Surrogate-model predictions

Q: What does estimated r2SCAN+rVV10 give for a film of cubic SrMg(100) on hexagonal NbSi2(0001)?
A: The work of separation W_sep is 2 J m-2.

Q: What does estimated r2SCAN+rVV10 give for a film of tetragonal HfSiS(001) on tetragonal K2MgH4(001) (remark: this method failed a lab check: work of separation)?
A: The work of separation W_sep is 0.27 J m-2.

Task: estimate the estimated r2SCAN+rVV10 result for a film of NaCl-type ThSe(100) on cubic NiMnSb(110).
Answer: work of separation W_sep 1.76 J m-2

Task: estimate the estimated r2SCAN+rVV10 result for Pnma YCrO3(100) on Pm-3m LaAlO3(110).
Answer: work of separation W_sep 3.53 J m-2

Task: estimate the estimated r2SCAN+rVV10 result for a film of hexagonal Ru2B3(10-10) on orthorhombic Cr3C2(101).
Answer: work of separation W_sep 5.32 J m-2

Q: What does estimated r2SCAN+rVV10 give for a film of hexagonal Sc5Si3(0001) on orthorhombic Sr2PdO3(001) (remark: this method failed a lab check: work of separation)?
A: The work of separation W_sep is 1.89 J m-2.

Task: estimate the estimated r2SCAN+rVV10 result for a film of cubic YB12(111) on L21 Co2FeAl(111).
Answer: work of separation W_sep 4.89 J m-2

Q: What does estimated r2SCAN+rVV10 give for a film of cubic V3Si(111) on hexagonal Hf(10-11)?
A: The work of separation W_sep is 4.23 J m-2.